A fitted model's guesses.

Task: estimate the ML-r2SCAN with spin–orbit coupling result for C$_{6}$H$_{11}$N$_{3}$O$_{3}$ in Pmma, #51.
Answer: conduction spin splitting coefficient α 0.0000 eV Å

Task: estimate the ML-r2SCAN with spin–orbit coupling result for Cs$_{3}$Tl$_{3}$SnO$_{8}$ in R$\bar{3}$m, #166.
Answer: conduction spin splitting coefficient α 0.0000 eV Å

Task: estimate the ML-r2SCAN with spin–orbit coupling result for Te3H2PtO12 in P21/m.
Answer: conduction spin splitting coefficient α 0.0000 eV Å

Q: What does ML-r2SCAN with spin–orbit coupling give for Cs$_{2}$Rb$_{3}$CuPb$_{2}$F$_{12}$ in P$\bar{1}$, #2?
A: The conduction spin splitting coefficient α is 0.0000 eV Å.

Q: What does ML-r2SCAN with spin–orbit coupling give for SrSbF$_{5}$ in Cc, #9?
A: The conduction spin splitting coefficient α is 0.1780 eV Å.

Q: What does ML-r2SCAN with spin–orbit coupling give for Ag$_{2}$Mg$_{2}$SeO$_{6}$ in C2/m, #12?
A: The conduction spin splitting coefficient α is 0.0000 eV Å.

Q: What does ML-r2SCAN with spin–orbit coupling give for CsUO$_{3}$Cl in P2$_{1}$/m, #11?
A: The conduction spin splitting coefficient α is 0.0000 eV Å.

Q: What does ML-r2SCAN with spin–orbit coupling give for LiRhS$_{2}$ in R$\bar{3}$m, #166?
A: The conduction spin splitting coefficient α is 0.0000 eV Å.

Q: What does ML-r2SCAN with spin–orbit coupling give for NaGaPuCl$_{6}$ in I$\bar{4}$2m, #121?
A: The conduction spin splitting coefficient α is 0.1163 eV Å.

Task: estimate the ML-r2SCAN with spin–orbit coupling result for C$_{8}$H$_{18}$Cd$_{2}$F$_{4}$Br$_{2}$O$_{6}$ in P2$_{1}$/c, #14.
Answer: conduction spin splitting coefficient α 0.0000 eV Å

Q: What does ML-r2SCAN with spin–orbit coupling give for BaP2 in P21/c?
A: The conduction spin splitting coefficient α is 0.0000 eV Å.

Q: What does ML-r2SCAN with spin–orbit coupling give for Ag$_{5}$(NbS$_{4}$)Te in P4/nmm, #129?
A: The conduction spin splitting coefficient α is 0.0000 eV Å.

Task: estimate the ML-r2SCAN with spin–orbit coupling result for Mg4CdTe5 in P21.
Answer: conduction spin splitting coefficient α 0.0821 eV Å

Q: What does ML-r2SCAN with spin–orbit coupling give for Rb$_{2}$La$_{2}$BeHgS$_{6}$ in I$\bar{4}$2m, #121?
A: The conduction spin splitting coefficient α is 0.0701 eV Å.

Task: estimate the ML-r2SCAN with spin–orbit coupling result for H30C12N16ClO7 in P1.
Answer: conduction spin splitting coefficient α 0.0111 eV Å

Q: What does ML-r2SCAN with spin–orbit coupling give for NbS$_{2}$BrCl in P$\bar{1}$, #2?
A: The conduction spin splitting coefficient α is 0.0000 eV Å.

Task: estimate the ML-r2SCAN with spin–orbit coupling result for TlRe3S4Cl2 in P-1.
Answer: conduction spin splitting coefficient α 0.0000 eV Å

Q: What does ML-r2SCAN with spin–orbit coupling give for ordered CdI$_{0.5}$Cl$_{1.5}$ in Pm, #6?
A: The conduction spin splitting coefficient α is 0.1175 eV Å.

Task: estimate the ML-r2SCAN with spin–orbit coupling result for C$_{8}$H$_{18}$Cd$_{2}$Cl$_{4}$Br$_{2}$O$_{6}$ in P2$_{1}$/c, #14.
Answer: conduction spin splitting coefficient α 0.0000 eV Å

Task: estimate the ML-r2SCAN with spin–orbit coupling result for Ra6La2Al4S15 in P2/c.
Answer: conduction spin splitting coefficient α 0.0000 eV Å

Task: estimate the ML-r2SCAN with spin–orbit coupling result for Cs3KMg2Sn2 in Pm.
Answer: conduction spin splitting coefficient α 0.2287 eV Å

Q: What does ML-r2SCAN with spin–orbit coupling give for Ba$_{2}$OBr$_{2}$ in Ibam, #72?
A: The conduction spin splitting coefficient α is 0.0000 eV Å.

Q: What does ML-r2SCAN with spin–orbit coupling give for BaAs$_{2}$S$_{4}$ in Fdd2, #43?
A: The conduction spin splitting coefficient α is 0.1037 eV Å.

Q: What does ML-r2SCAN with spin–orbit coupling give for K$_{3}$Tl$_{3}$SnO$_{8}$ in P$\bar{1}$, #2?
A: The conduction spin splitting coefficient α is 0.0000 eV Å.

Task: estimate the ML-r2SCAN with spin–orbit coupling result for La$_{2}$Cu$_{2}$Sn$_{2}$Se$_{3}$O$_{3}$ in Cmcm, #63.
Answer: conduction spin splitting coefficient α 0.0000 eV Å

Q: What does ML-r2SCAN with spin–orbit coupling give for AgAuNd$_{2}$Te$_{4}$ in I$\bar{4}$2m, #121?
A: The conduction spin splitting coefficient α is 0.2455 eV Å.

Task: estimate the ML-r2SCAN with spin–orbit coupling result for FrCl$_{2}$AtO$_{8}$ in C2/m, #12.
Answer: conduction spin splitting coefficient α 0.0000 eV Å

Task: estimate the ML-r2SCAN with spin–orbit coupling result for KV$_{7}$SnO$_{20}$ in P2$_{1}$/m, #11.
Answer: conduction spin splitting coefficient α 0.0000 eV Å

Task: estimate the ML-r2SCAN with spin–orbit coupling result for RbMgBiBr$_{6}$ in P$\bar{3}$1c, #163.
Answer: conduction spin splitting coefficient α 0.0000 eV Å

Q: What does ML-r2SCAN with spin–orbit coupling give for C$_{9}$H$_{12}$N$_{2}$O$_{6}$ in P1, #1?
A: The conduction spin splitting coefficient α is 0.0024 eV Å.

Q: What does ML-r2SCAN with spin–orbit coupling give for Gd$_{2}$OI$_{3}$ in C2/m, #12?
A: The conduction spin splitting coefficient α is 0.0000 eV Å.

Q: What does ML-r2SCAN with spin–orbit coupling give for C$_{18}$H$_{10}$Cr$_{2}$O$_{6}$ in I$\bar{4}$, #82?
A: The conduction spin splitting coefficient α is 0.0608 eV Å.